Estimates for ideal, clean interfaces

Formula; Method; Remark; Work of separation [J/m²]
TaRu(101) on Ru5Si3(010); estimated r2SCAN+rVV10; -; 4.7
InP(110) on Sm2O2S(01-11); estimated r2SCAN+rVV10; -; 0.5
Fe4N(111) on TlSbTe2(0001); estimated r2SCAN+rVV10; this method failed a lab check: work of separation; 0.7
Co2Si(001) on Nb5Te4(110); estimated r2SCAN+rVV10; -; 1.8
CuAl(11-2) on SrS(100); estimated r2SCAN+rVV10; this method failed a lab check: work of separation; 0.9
Cu3Al(001) on ScSb(100); estimated r2SCAN+rVV10; -; 1.8
Ta3Al2C(100) on ScNi2(110); estimated r2SCAN+rVV10; -; 4.4
Tm(0001) on AuI(001); estimated r2SCAN+rVV10; this method failed a lab check: work of separation; 1.8
PdCoO2(01-15) on ZrGe2(010); estimated r2SCAN+rVV10; -; 3.5
Co2FeAl(111) on Sr2PdO3(001); estimated r2SCAN+rVV10; this method failed a lab check: work of separation; 1.4
HfRu(110) on IrO2(110); estimated r2SCAN+rVV10; -; 4.6
Im-3m W(110) on Pnnm Bi2O2S(021); estimated r2SCAN+rVV10; this method failed a lab check: work of separation; 1.9
CoB(001) on Cu(111); estimated r2SCAN+rVV10; -; 3.5
hexagonal NbN(10-10) on cubic Pr2O3(100); estimated r2SCAN+rVV10; this method failed a lab check: work of separation; 1.3
ThN(111) on Al(110); estimated r2SCAN+rVV10; -; 2.6
MgCu2(111) on AlInAs2(001) [zincblende (100)]; estimated r2SCAN+rVV10; this method failed a lab check: work of separation; 1.6
ZrNi3(0001) on PdSb2(111); estimated r2SCAN+rVV10; -; 3
Zr3Te(100) on Sb2S3(100); estimated r2SCAN+rVV10; this method failed a lab check: work of separation; 2.6
P-43m Cu3TaSe4(100) on Fd-3m MgIn2S4(100); estimated r2SCAN+rVV10; -; 0.5
Cr(110) on a TaB(111) (CrB type) substrate; estimated r2SCAN+rVV10; this method has passed no lab check, and failed one on pairs that react; 4.4
TiRu(111) on ScB12(100); estimated r2SCAN+rVV10; -; 4.8
Pnma Ru2Si(010) on F-43m InAs(110); estimated r2SCAN+rVV10; this method failed a lab check: work of separation; 2.3
NiAl(110) on VS4(010); estimated r2SCAN+rVV10; this method failed a lab check: work of separation; 1
Au(111) on a Li2O(111) (antifluorite type) substrate; estimated r2SCAN+rVV10; this method failed a lab check: a work of adhesion's change between two substrates; 0.6
Pnma Ni2Si(100) on P6/mmm ZrB2(11-20); estimated r2SCAN+rVV10; -; 4.2
P-6m2 LiPd(10-11) on F-43m GaAs(110); estimated r2SCAN+rVV10; this method failed a lab check: work of separation; 1.6
Be(0001) on Rh(111); estimated r2SCAN+rVV10; -; 5.1
Fm-3m Pb(100) on P42/mnm RuO2(110); estimated r2SCAN+rVV10; -; 1.4
Pd3Te2(021) on Lu2Si2O7(110); estimated r2SCAN+rVV10; this method failed a lab check: work of separation; 0.6
Gd2Sn2O7(110) on Gd3NbO7(100); estimated r2SCAN+rVV10; -; 1.9
Zr3AlN(001) on LaB6(111); estimated r2SCAN+rVV10; -; 2.2
InBr(010) on Cu2CdSnTe4(001); estimated r2SCAN+rVV10; -; 0.4